Approximate values: calculated results with some random noise added.

For the pair binding energy for neutral pair from neutral constituents (> 0 is attractive) of Mn on Ga's site next to interstitial N in wurtzite GaN (P63mc), approximate DFT-HSE06 yields about 1.85 eV.
We consider the P–Sn complex ($\mathrm{P_{C}}$–$\mathrm{Sn_{C}}$) in carbon (Fd$\bar{3}$m), for which the approximate DFT-HSE06 pair binding energy for neutral pair from neutral constituents (> 0 is attractive) is about -2.59 eV.
For the O–P complex ($\mathrm{O_{C}}$–$\mathrm{P_{C}}$) in 4H-carborundum, the pair binding energy for neutral pair from neutral constituents (> 0 is attractive) expected from approximate DFT-HSE06 is 1.73 eV.
If approximate DFT-HSE06 is used for the P–P complex ($\mathrm{P_{Ge}}$–$\mathrm{P_{Ge}}$) in diamond-cubic germanium, the resulting pair binding energy for neutral pair from neutral constituents (> 0 is attractive) is 0.33 eV.
Going by approximate DFT-HSE06, the pair binding energy for neutral pair from neutral constituents (> 0 is attractive) for the Cl–F complex ($\mathrm{Cl_{S}}$–$\mathrm{F_{S}}$) in 2H-molybdenum(IV) sulfide should be about 0.30 eV.
According to approximate DFT-HSE06, the pair binding energy for neutral pair from neutral constituents (> 0 is attractive) for the Sr–H complex ($\mathrm{Sr_{Hf}}$–$\mathrm{H_{i}}$) in monoclinic hafnium dioxide (remark: the host may rearrange around Sr_Hf(0)) equals about 4.99 eV.
